Estimated by a model fitted to DFT

| formula | system | theory | binding energy evaluated at mid-gap [eV] |
|---|---|---|---|
| polar orthorhombic HfO2 | 1NN complex of a vacancy on the O sublattice with substitutional Si on the O site | ML-predicted HSE06 | 1.77 |